Estimates, from a fitted model

For each compound: ML-estimated CTE [ppm/K]; ML-estimated Young modulus [gigapascals]
Pt0.6Ir0.4O2: 4.5 220
SiHfC$_2$: 4.3 230
Li$_{0.19}$Mg$_{0.81}$: 30.3 44
Sr$_2$WC$_2$O$_9$: 14.6 78
LaCr0.88Mg0.12O3 (space group Pnma): 8.9 240
Bi$_6$S$_2$O$_{15}$: 12.3 71
Sc$_{0.7}$Dy$_{0.3}$Al$_3$: 15.3 150
Ba$_2$FeH$_6$: 15.0 63
SrCr$_2$S$_4$: 10.8 90
Pb$_{0.7}$Cd$_{0.3}$Te: 19.2 51
LiCo0.09Mn1.91O4: 11.7 110
DySi2Sn (space group I4_1/amd): 13.7 100
K$_{0.03}$Cs$_{0.97}$AsS: 31.6 18
Tm$_2$BP$_3$: 8.7 130
SrNa$_{0.1}$Li$_{0.9}$Cl$_{2.8}$O$_{0.1}$ (space group Pm$\bar{3}$m): 32.7 43
Al2Si2O7: 3.8 230
CuAl$_5$S$_8$: 9.5 110
SrSbS (space group P21/c): 14.4 57
Zn$_5$Sb$_4$Ni$_3$O$_{18}$: 9.2 190
Co0.54Zn0.46O: 11.3 160
YbPdSn: 15.0 90
lithium auride: 28.5 60
scandium(III) bromide: 23.6 26
Ta3Ge: 6.5 220